A fitted model's guesses (not calculations).

## MoCa₅ (P6̄2m)
ML-r²SCAN results
plasma energy: 2.3 eV

## Mn32AlSi3Rh12 (Cm)
ML-r²SCAN results
plasma energy: 1.7 eV

## Pt7AuGe2 (I4/mmm)
ML-r²SCAN results
plasma energy: 4.9 eV

## Ba2LiTaS6 (P-3m1)
ML-r²SCAN results
plasma energy: 1.8 eV

## Sc₄SnCSb (Cmcm)
ML-r²SCAN results
plasma energy: 2.2 eV

## Ta2W5Mo5 (P4/mmm)
ML-r²SCAN results
plasma energy: 6.4 eV

## Ni₃Pt₁₃Cu₂ (Cmmm)
ML-r²SCAN results
plasma energy: 4.7 eV

## NbSbIr (P6₃/mmc)
ML-r²SCAN results
plasma energy: 3.7 eV

## CaN2Sn2 (P4/mmm)
ML-r²SCAN results
plasma energy: 4.0 eV

## Pd7RuZn2 (I4/mmm)
ML-r²SCAN results
plasma energy: 3.6 eV

## Ti₅Rh₆Ge (P2/m)
ML-r²SCAN results
plasma energy: 2.6 eV

## CaAuZn₅ (P4/mmm)
ML-r²SCAN results
plasma energy: 6.4 eV

## Zr₂IrSi₂ (C2/m)
ML-r²SCAN results
plasma energy: 2.8 eV

## TiCoPtZn (F-43m)
ML-r²SCAN results
plasma energy: 3.3 eV

## ScZnGa₄ (Immm)
ML-r²SCAN results
plasma energy: 6.0 eV

## Sr6Eu3Sc4Ga18Rh (P-42m)
ML-r²SCAN results
plasma energy: 1.8 eV

## VCoRhGa (I4̄m2)
ML-r²SCAN results
plasma energy: 2.6 eV

## La₈Sc₆Cu₄GeAu₃ (C2/m)
ML-r²SCAN results
plasma energy: 1.8 eV

## Mg₃Ti₃Ga₇Rh₇ (P4̄m2)
ML-r²SCAN results
plasma energy: 2.3 eV

## La₂PaRh₂ (C2/c)
ML-r²SCAN results
plasma energy: 2.2 eV

## Sc₃FeGa₃Ge₂ (P6̄2m)
ML-r²SCAN results
plasma energy: 1.1 eV

## Cr₂SbTe₆ (P3̄1m)
ML-r2SCAN+rVV10 results
plasma energy: 2.6 eV

## Ba4Si2Bi5 (P63cm)
ML-r2SCAN+rVV10 results
plasma energy: 2.0 eV

## Au₂TlSb (P6̄m2)
ML-r²SCAN results
plasma energy: 6.2 eV